# Learned estimates of DFT results for real and hypothetical materials (not simulated directly)

Crystal	Symmetry	Case	Method	Surface energy [J/m2]
monoclinic Pd4GaGe3	Cm	(101)-oriented surface	ML-r2SCAN meta-GGA	1.04
tetragonal U2V2Zn2O9	P-421m	(211)-oriented surface	ML-r2SCAN meta-GGA	1.22
orthorhombic MgCoSn	Pnma	(010)-oriented surface	ML-GGA-PBEsol	1.13
orthorhombic Sr3PdP4	Immm	(010)-oriented surface	ML-r2SCAN meta-GGA	0.70
orthorhombic Ta6CrMn5	Cmmm	(221)-oriented surface	ML-r2SCAN meta-GGA	3.05
monoclinic Li13In3Sn6	P21/m	(100)-oriented surface	ML-r2SCAN meta-GGA	0.56
Mg9GaBi2	Cmcm	(021) surface	ML-r2SCAN meta-GGA	0.55
orthorhombic Lu4FeCo3C4	Pmmm	(001)-oriented surface	ML-r2SCAN meta-GGA	1.99
rhombohedral TiNb6Al	R-3m	(0001)-oriented surface	ML-GGA-PBEsol	2.40
ZnSnAsP	I-4	(100) surface	ML-r2SCAN+rVV10	0.93
Nb3Sn5Sb	C2	(101) surface	ML-r2SCAN+rVV10	1.32
tetragonal La2O2S (lanthanum oxysulfide)	I4/mmm	(101)-oriented surface	ML-r2SCAN meta-GGA	0.86
trigonal WFeBi2	P-3m1	(01-11)-oriented surface	ML-r2SCAN meta-GGA	0.33
monoclinic La5Zn2In5	C2/m	(010)-oriented surface	ML-r2SCAN meta-GGA	0.92
cubic RuGe26C27	F-43m	(100)-oriented surface	ML-r2SCAN meta-GGA	2.61
orthorhombic Li2BaSi	Pmmn	(011)-oriented surface	ML-r2SCAN meta-GGA	0.56
Eu2RhH7	C2/c	(110) surface	ML-r2SCAN meta-GGA	0.57
cubic LaScAgAl	F-43m	(100)-oriented surface	ML-r2SCAN meta-GGA	1.13
monoclinic Ga2Se5	C2/m	(001)-oriented surface	ML-r2SCAN+rVV10	0.14
Lu5CdAl5SiO18	P1	(010) surface	ML-r2SCAN meta-GGA	1.55
tetragonal Be4Sb2Te3	I41/amd	(100)-oriented surface	ML-r2SCAN+rVV10	0.65
orthorhombic Ba2Pd	Pnma	(102)-oriented surface	ML-r2SCAN meta-GGA	0.37
triclinic Sr4La2MnAl2TeSe10	P-1	(001)-oriented surface	ML-r2SCAN meta-GGA	0.50
orthorhombic CaLaTi2Ge3	Immm	(101)-oriented surface	ML-r2SCAN meta-GGA	1.14